Estimates, from a fitted model

# ML-estimated bulk modulus [GPa]
Sm$_{0.1}$Ce$_{2.9}$InC$_{0.934}$N$_{0.025}$: 57
Sr$_{3}$Al$_{4}$As$_{6}$: 56
C$_{2}$Ir$_{3}$: 330
Zn$_{2}$Re$_{2}$O$_{7}$: 210
Ca$_{0.05}$Mg$_{0.95}$Nb$_{2}$O$_{6}$: 150
EuHg$_{6}$: 37
Na(AuSb$_{3}$)$_{4}$: 63
ErPdSb: 100
ErMn2Sb2 [P-3m1]: 48
Gd$_{2}$In$_{6}$PtSi$_{4}$: 80
Co8Se9: 73
Hf$_{3}$TaPd$_{8}$: 180
Ce$_{0.15}$Eu$_{0.85}$Pd$_{3}$P$_{0.48}$: 120
ErCo4Si12: 150
K$_{2}$Sr$_{2}$Cu$_{2}$C$_{5}$O$_{15}$: 52
HPt$_{3}$: 260
Ba0.92Ge8.39Sb3.61Pd4: 90
PNbIn$_{2}$O$_{8}$: 110
Pd2Mo3O: 280
LuO$_{2}$: 180
ReCrGaAl: 180
SnBi$_{2}$S$_{4}$: 40
hexagonal TaSi$_{1.6}$Ge$_{0.4}$ [P6$_{2}$22]: 190
Ba2YMn3O7: 110
H9ReSr: 26
Ni2Ge7O16: 170
Ti$_{6}$Pt: 140
VN$_{0.4}$Sn$_{0.6}$: 150
Ni$_{4}$C: 210
AgGe$_{2}$P$_{3}$: 80
K$_{5}$Ca$_{3}$CuF$_{13}$: 45
Rb$_{24}$Ge$_{136}$: 53